A machine-learned model estimated all of the following values to approximate the stated functional; they are not calculations or measurements. Some random noise has been added.

At the ML-predicted r2SCAN level, the interfacial segregation energy (energy at the preferred interface site, taking the semiconductor interior as zero) for the vanadium interstitial where MoAl5 meets Si(111) (remark: an idealized interface) is about -2.0 eV.
For the solute segregation energy (energy with the dopant at its preferred interface site less that with it in the semiconductor) for substitutional Sn at the interface between PtGe2 (CaCl2 type) and Si(001) (remark: an idealized interface), the ML-predicted r2SCAN value is -0.2 eV.
For a single Zn interstitial at an interface site in the BeAu (relaxed from COD 1510595)/Si(111) stack (remark: an idealized interface), the segregation energy (negative when the best interface site is more stable than a site inside the semiconductor) at the ML-predicted r2SCAN level of theory is about -1.2 eV.
We consider substitutional Ge on the Si site at the interface of Si(110) with an overlayer of LaGe (remark: an idealized interface), for which the ML-predicted r2SCAN segregation energy (best interface site versus semiconductor bulk, negative values favour pile-up) is -0.3 eV.
The ML-predicted r2SCAN data give the interfacial segregation energy (energy at the preferred interface site, taking the semiconductor interior as zero) for a single Be atom replacing Si at the interface of Mg on Si(110) (remark: an idealized interface) as -1.3 eV.
ML-predicted r2SCAN bulk-to-interface transfer energy (dopant energy at the best interface site minus that in the semiconductor) for the Ga-on-Si substitution at the plane of contact between Rh2Ge and Si(001) (remark: an idealized interface): -0.8 eV.
Q: What is the ML-predicted r2SCAN segregation energy (dopant energy at the best interface site minus that inside the semiconductor) for the Pd5In3/Si(111) heterointerface hosting an interstitial Na atom (remark: an idealized interface)? A: -2.5 eV.
Here the interfacial dopant segregation energy for Li at an interstitial site located at the Si(110)/Nb3Pt (relaxed from COD 1538015) boundary (remark: an idealized interface) is given by ML-predicted r2SCAN as -0.60 eV.
